Surrogate-model predictions

compound	space group	system	functional	result
Si2N2O	Cmc21	B on the Si site paired with a F atom at an interstitial site	ML-HSE06	binding energy of the neutral pair 1.95 eV
rutile TiO2	-	silver on the titanium site next to a sodium atom occupying a titanium site	estimated HSE06	neutral complex dissociation energy 0.69 eV
hexagonal La2O3	P-3m1	Zr at a site normally held by La and the Fe interstitial on neighbouring sites	ML-estimated HSE06	binding energy for all-neutral constituents 0.57 eV
β-Ga2O3	C2/m	Mo_Ga-Sn_Ga complex	ML-HSE06	equilibrium binding energy at mid-gap -0.37 eV
α-quartz SiO2	P3221	Be_i-F_i complex	ML-predicted HSE06	pair binding energy (Be_i(+2) + F_i(-1) → Be_i–F_i(+1)) 3.1 eV
HfO2	Pca21	substitutional S on the O site next to C substituting for O	ML-estimated HSE06	binding energy for C_O(+4) + S_O(0) → C_O–S_O(+4) 1.22 eV
bixbyite Y2O3	-	In on Y's site next to a vacancy of O	estimated HSE06	Fermi-level-dependent binding energy at mid-gap 0.52 eV
β-Si3N4	-	Be substituting for Si paired with a single Li interstitial at nearest-neighbour distance	ML-HSE06	reaction energy gain for Be_Si(-2) + Li_i(+1) → Be_Si–Li_i(-1) 2.14 eV